Predictions of a model fitted to DFT (not simulated directly)

| Crystal | Symmetry | System | Theory | Remark | Result |
|---|---|---|---|---|---|
| crystalline OsC–a-ZrO2 interface | - | - | ML-DFT (r2SCAN) | a learned potential made the glass | work of adhesion Wad for rigid separation 1.83 J/m^2 |
| AlN (0001)/Y3Si5 interface | - | - | ML-r2SCAN with HSE06 band edges | this method failed a lab check | electron barrier height 2.38 eV |
| Ba6Al4ZnB2O16 | P4mm | - | ML-DFT (r2SCAN) | - | predicted Eg 2.85 eV |
| Ni4Pt5 | I4/mmm | (1 0 0) surface | ML-DFT (r2SCAN) | - | surface energy γ 2.07 J/m^2 |
| Sn(OH)Br | P2/c | Sn_Br–Br_Sn double antisite, charge: 0 | ML-DFT (r2SCAN) | - | defect formation energy E_form of a closely spaced antisite pair 3.68 eV |
| Nb4V3Zn2W8Au9N | P4mm | - | ML-DFT-PBEsol | - | predicted Eg 0.00 eV |
| amorphous SiO2/HfO2 with an oxide layer of W | - | - | ML-DFT (r2SCAN) | a learned potential made the glass; this method failed a lab check; the HfO2 is largely crystalline | threshold voltage shift -0.222 V |
| a-HfBaOxNy (Hf:Ba = 79:21, O:N = 51:49) | - | - | ML-r2SCAN+rVV10 | a learned potential made the glass | density 8.66 g cm⁻³ |
| ScFeGe | Pnma | Ge_Fe–Fe_Ge double antisite, charge: 0 | ML-DFT (r2SCAN) | - | defect formation energy E_form of a closely spaced antisite pair 2.03 eV |
| amorphous Ta77Cu18Sc5 oxide | - | - | ML-r2SCAN+rVV10 | a learned potential made the glass | Young's modulus (Y) 92 GPa |
| Na6FeBr2Cl6 | Fm-3m | - | ML-r2SCAN+U+rVV10 | - | me* 20.4 m_e |
| Bi2CuSbO6 | P2_1/c | - | ML-DFT (r2SCAN) | - | αV/3 at 300 K 10.3 ppm/°C |